orthorhombic La₂Cu₉Zn₃ in C222, #21 by ML-DFT (r2SCAN) → plasma frequency 3.9 eV